# Machine-learning estimates

V (110)/Mo-terminated MoC (0001) interface
functional: ML-r2SCAN+rVV10
remark: this method failed a lab check
work of separation: 5.4 J/m²

Ta(110) on NbN(001) (rock salt structure)
functional: ML-r2SCAN+rVV10
remark: this method failed a lab check
work of separation: 3.4 J/m²

Co(0001) on TaB(111) (CrB structure)
functional: ML-r2SCAN+rVV10
remark: this method failed a lab check
work of separation: 4.7 J/m²

Al₃Sc (111)/baddeleyite-structured ZrO₂ (1̄11) interface
functional: ML-r2SCAN+rVV10
remark: this method failed a lab check
work of separation: 1.2 J/m²

Mo (110)/BaO-terminated BaTiO₃ (001) interface
functional: ML-r2SCAN+rVV10
remark: this method failed a lab check
work of separation: 0.8 J/m²

CuZn (110)/MgAl₂O₄ (001) interface
functional: ML-r2SCAN+rVV10
remark: this method failed a lab check
work of separation: 0.6 J/m²

Zn (0001)/YAlO₃ (010) interface
functional: ML-r2SCAN+rVV10
remark: this method failed a lab check
work of separation: 1.5 J/m²

CuZn (110)/Li₃PO₄ (010) interface
functional: ML-r2SCAN+rVV10
remark: this method failed a lab check
work of separation: 0.5 J/m²

Cd (0001)/NbC (001) interface
functional: ML-r2SCAN+rVV10
remark: this method failed a lab check
work of separation: 1.1 J/m²

Co (0001)/ZnGa₂O₄ (001) interface
functional: ML-r2SCAN+rVV10
remark: this method failed a lab check
work of separation: 1.4 J/m²

Ce (001)/CdF₂ (111) interface
functional: ML-r2SCAN+rVV10
remark: this method failed a lab check
work of separation: 2.0 J/m²

RuAl (110)/MgO (110) interface
functional: ML-r2SCAN+rVV10
remark: this method failed a lab check
work of separation: 2.1 J/m²

Os (0001)/Sc₂O₃ (110) interface
functional: ML-r2SCAN+rVV10
remark: this method failed a lab check
work of separation: 1.5 J/m²

CuAu (101)/BeAl₂O₄ (101) interface
functional: ML-r2SCAN+rVV10
remark: this method failed a lab check
work of separation: 1.0 J/m²

Ga (010)/Ti-terminated Ti₂SnC (0001) interface
functional: ML-r2SCAN+rVV10
remark: this method failed a lab check
work of separation: 3.7 J/m²

NiAl(110) on Zr-ended ZrB2(0001) (aluminium diboride structure)
functional: ML-r2SCAN+rVV10
remark: this method failed a lab check
work of separation: 4.0 J/m²